Machine-learning estimates, not calculations

[ML-estimated HSE06] hexagonal La2O3, nearest-neighbor pair of a Cu_i interstitial and substitutional Al on the La sublattice: binding energy for all-neutral constituents = 0.83 eV
[estimated HSE06] wurtzite GaN, nearest-neighbour pair of As occupying one Ga site and Y occupying one Ga site: energy lowering upon pairing, As_Ga(0) + Y_Ga(0) → As_Ga–Y_Ga(0) = 0.34 eV